## CuW3(PO4)6 (R3)
ML-r²SCAN+U results
estimated logarithmic volume derivative of the minimum direct bandgap: -1.0 eV

## KLiO (No. 62)
ML-r²SCAN+rVV10 results
estimated logarithmic volume derivative of the minimum direct bandgap: -5.9 eV

## GeS₄Sc₂ (No. 4)
ML-DFT-r2SCAN results
estimated logarithmic volume derivative of the minimum direct bandgap: 2.5 eV

## Se₅Sn₄ (No. 1)
ML-DFT-r2SCAN results
estimated logarithmic volume derivative of the minimum direct bandgap: 2.9 eV